| Crystal | Symmetry | Theory | Electron effective mass along the c axis [mₑ] |
|---|---|---|---|
| rhombohedral Sr3TeO6 | R-3 | ML-r2SCAN | 0.50 |
| tetragonal Na2BeSiTe4 | I-4 | ML-r2SCAN+rVV10 | 0.67 |
| Mg2ZnHfO6 | R3 | ML-r2SCAN | 2.41 |
| Li2BaHfS4 | I-42m | ML-r2SCAN | 0.81 |